Output of a DFT surrogate for known or invented materials (not simulated directly):

Crystal & Symmetry & Theory & Result \\
\hline
Be$_4$SrTe$_5$ & R$\bar{3}$m & ML-r2SCAN+rVV10 & ΔE(VB1–VB2) 0.006 eV \\
tetragonal SmCu₄Sn₂ & I4/mcm & ML-DFT (r2SCAN) & interband ε$_2$ at 2 eV 22.4 \\